# Approximate values from a learned model for materials that may not exist

LaRh3Si (I4mm) by ML-DFT-r2SCAN => predicted band gap with spin-orbit coupling 0.00 eV